* amorphous Hf<sub>27.9</sub>La<sub>5.2</sub>In<sub>1.4</sub>O<sub>65.6</sub>: ML-r2SCAN (remark: a learned potential made the glass) static dielectric constant 20.0